# ML estimates for real and hypothetical materials (not calculations)

* aluminum nitride (10-10) contacted by niobium digermanide: ML-r2SCAN with HSE06 band edges (remark: this method failed a lab check) electron barrier 2.4 eV
* AlGaAs2 (110) contacted by ErPt3: ML-r2SCAN with HSE06 band edges (remark: this method failed a lab check; 4f levels left out) electron barrier 1.0 eV